Machine-learning estimates, not calculations

| Compound | Space group | Case | Functional | Remark | Result |
|---|---|---|---|---|---|
| SiGe, ordered as zinc blende (the real alloy is random) | - | nearest-neighbour configuration of N occupying one Ge site and P substituting for Si | ML-predicted HSE06 | - | binding energy (positive if they attract) (between neutral defects) 1.54 eV |
| anatase (TiO2) | - | substitutional Ge on the Ti site as a nearest neighbour of an interstitial Co atom | surrogate HSE06 | - | Fermi-level-dependent binding energy at the conduction band's bottom 0.07 eV |
| beta-Si3N4 | - | first-neighbour pair formed by an interstitial C atom and the S_N substitutional defect | ML-HSE06 | - | binding energy of the pair in charge state 0 1.61 eV |
| diamond cubic Si | - | complex of Pd at a site normally held by Si and one N atom in an interstitial position at nearest-neighbour separation | ML-HSE06 | shallow levels aren't counted | 0/-1 level relative to the VBM 0.75 eV |
| ZnO | - | Zn-site Cu adjacent to the vanadium interstitial | ML-predicted HSE06 hybrid DFT | - | E_bind for (Cu_Zn–vanadium_i) (q = +1) formed from Cu_Zn (q = 0) + vanadium_i (q = +1) (energy released on pairing) 1.08 eV |
| diamond-cubic Ge | - | Sn_Ge-C_i pair | ML-estimated HSE06 | shallow levels aren't counted | +1/0 charge-state transition energy above the VBM 0.17 eV |
| polar orthorhombic HfO2 | - | Fe_Hf–V_Hf complex [-5] | estimated r2SCAN | - | long-range migration barrier 2.4 eV |
| monoclinic ZrO2 | P21/c | Na substituting for Zr next to Ca substituting for Zr | estimated HSE06 | - | binding energy (positive if they attract) (Ca_Zr(-2) + Na_Zr(-3) → Ca_Zr–Na_Zr(-5)) -0.97 eV |
| InGaZnO4 | P2/m | first-neighbour pair formed by P substituting for In and Fe substituting for In, an ordered alloy | ML-HSE06 | - | binding energy (Fermi level at the conduction band's bottom) 0.56 eV |
| 3C-SiC | F-43m | first-neighbour pair formed by an extra Cu atom between lattice sites and the Na_C substitutional defect | surrogate HSE06 | - | binding energy for E_F pinned at the valence band's top -0.28 eV |
| cubic Y2O3 | - | complex of the Si_Y substitutional defect and P substituting for O at nearest-neighbour separation | surrogate HSE06 | shallow levels aren't counted | location of ε(0/-2) above the valence band edge 5.01 eV |
| zinc-blende GaP | F-43m | Ti_Ga-Zr_Ga complex | ML-estimated HSE06 | shallow levels aren't counted | +1/0 level below the conduction band minimum 0.77 eV |
| HfZrO4 | Pc | 1NN complex of the N interstitial with one P atom in place of a host Hf atom, an ordered alloy | estimated HSE06 | - | fixed-charge binding energy (q = -1) 1.08 eV |
| BN | P63/mmc | mobile interstitial Sr [+2], hexagonal | ML-r2SCAN | - | diffusion barrier 0.54 eV |
| wurtzite AlN | P63mc | C at a site normally held by N immediately neighbouring Mn on the Al sublattice | estimated HSE06 | shallow levels aren't counted | 0/-1 level, VBM-referenced 2.3 eV |
| Ga2O3 | - | C(i)(-2), β-phase | ML-estimated HSE06 | - | migration barrier 1.6 eV |
| C | - | vacancy-assisted Ba on C sites (with V_C) [-2], diamond-cubic | ML-estimated r2SCAN | - | hopping barrier for long-range diffusion 8.94 eV |
| zinc-blende GaAs | F-43m | complex of one Li atom in an interstitial position and Na occupying one Ga site at nearest-neighbour separation | ML-HSE06 | - | binding energy (Fermi level at the valence band's top) 0.47 eV |
| zinc-blende ZnSe | F-43m | Ga on the Zn sublattice paired with Y on the Zn sublattice at nearest-neighbour distance | ML-estimated HSE06 | - | binding energy (positive if they attract) (Ga_Zn(-1) + Y_Zn(+1) → Ga_Zn–Y_Zn(0)) 0.49 eV |
| rutile SnO2 | P42/mnm | extra, interstitial Cl atom beside In in place of one Sn atom | ML-estimated HSE06 | - | binding energy of the neutral pair 3.07 eV |
| BeO | P63mc | +3 state of F_O + V_O complex, wurtzite | estimated r2SCAN | - | diffusion barrier 1.87 eV |
| SnO | - | Pt on interstitial sites carrying total charge 0, tetragonal | estimated r2SCAN | - | rate-limiting migration barrier 0.81 eV |
| hexagonal La2O3 | - | nearest-neighbor pair of Ta replacing a La atom and a C_La substitution | ML-estimated HSE06 | - | binding energy (positive if they attract) (C_La(+4) + Ta_La(+2) → C_La–Ta_La(+6)) -0.06 eV |
| B1 MgO | - | P-on-Mg substitution immediately neighbouring an extra Li atom between lattice sites | ML-HSE06 | - | pair binding energy (P_Mg(-2) + Li_i(+1) + e⁻ → P_Mg–Li_i(-2)) 2.08 eV |